| Compound | Symmetry | Theory | Vibrational free energy (600 K) [meV/atom] |
|---|---|---|---|
| Cs2PtH4 | Immm | ML-r²SCAN | -40 |
| TbAl3(TmO3)4 | R32 | ML-r²SCAN | -38 |
| Sc2CSe | R-3m | ML-r²SCAN | -81 |
| Ta2InS2 | I4/mmm | ML-r²SCAN | -149 |
| Ca4Gd2Ti5O17 | Imm2 | ML-r²SCAN | -53 |
| K2CdGeTeSe3 | Cm | ML-r²SCAN+rVV10 | -218 |
| YZrO4 | P-1 | ML-r²SCAN | -43 |
| Mn2ZrSi | Fm-3m | ML-r²SCAN | -134 |
| HfGeC6 | P63mc | ML-r²SCAN | -26 |
| Nb2S | C2/m | ML-r²SCAN | -116 |
| BaAu2VSe4 | I222 | ML-r²SCAN+rVV10 | -233 |
| Sr2BN2F | R-3m | ML-r²SCAN | -68 |
| LaLiTe2 | P2/m | ML-r²SCAN+rVV10 | -205 |
| KSn2I5 | Cmme | ML-r²SCAN+rVV10 | -299 |
| Sr2Y2SiO7 | P21 | ML-r²SCAN | -61 |
| titanium diphosphide | C2/m | ML-r²SCAN | -66 |
| hexagonal pentatitanium trisilicide | - | ML-r²SCAN | -75 |
| K3TaS4 | Pnma | ML-r²SCAN+rVV10 | -178 |
| CePN3 | Pmc21 | ML-r²SCAN | -4 |
| Lu2Pt2O7 | Fd-3m | ML-r²SCAN | -42 |
| Hf4Au7Si6 | Im-3m | ML-r²SCAN | -183 |
| BPtO2 | R-3m | ML-r²SCAN+U | 1 |
| SrSb2Se6 | P-4n2 | ML-r²SCAN+rVV10 | -221 |
| CaCuPtO4 | C2/c | ML-r²SCAN | -45 |